Output of a DFT surrogate for known or invented materials (not first-principles results).

With ML-DFT (r2SCAN), we obtain for Ca2V2Ga3 (C2/m, #12) an elastic constant (C66) of 44.6 GPa.
With ML-DFT (r2SCAN), we obtain for ThOs2Ge2 (I4/mmm, #139) an elastic constant (C66) of 105.9 GPa.
With ML-r²SCAN+rVV10, we obtain for Bi3Se4 (Cmmm, #65) an elastic constant (C66) of 11.2 GPa.
With ML-r²SCAN+rVV10, we obtain for Ge22H24F4Te2 (P-1) an elastic constant (C66) of 7.7 GPa.
Calculations on Mn3BeB16 (P2/m, #10) with ML-DFT (r2SCAN) yield an elastic constant (C66) of 223.9 GPa.
With ML-r²SCAN+U, we obtain for SrZnAlF7 (P21/c, #14) an elastic constant (C66) of 33.8 GPa.
With ML-DFT (r2SCAN), we obtain for Hf5IrPd4 (P4/mmm, #123) an elastic constant (C66) of 43.9 GPa.
With ML-DFT (r2SCAN), we obtain for Co7Zr3 (C2/m, #12) an elastic constant (C66) of 79.8 GPa.
With ML-DFT (r2SCAN), we obtain for SrSm3Mn6GePt (Pnma, #62) an elastic constant (C66) of 40.4 GPa.
With ML-DFT (r2SCAN), we obtain for PrMo2As2 (I4/mmm) an elastic constant (C66) of 92.4 GPa.
With ML-DFT (r2SCAN), we obtain for Nb2Cu3AgAl4 (P-4m2, #115) an elastic constant (C66) of 84.5 GPa.
Calculations on TiMnAl2 (P4/mmm) with ML-DFT (r2SCAN) yield an elastic constant (C66) of 96.7 GPa.
Calculations on Zr2Ta5Ni4W2 (C2/m, #12) with ML-DFT (r2SCAN) yield an elastic constant (C66) of 76.3 GPa.
With ML-DFT (r2SCAN), we obtain for LiZnNbO4 (Imma, #74) an elastic constant (C66) of 41.2 GPa.
With ML-DFT (r2SCAN), we obtain for Y4Pt6Al23 (C2/m, #12) an elastic constant (C66) of 76.3 GPa.
With ML-DFT (r2SCAN), we obtain for Rh2Sn (Cmcm, #63) an elastic constant (C66) of 84.7 GPa.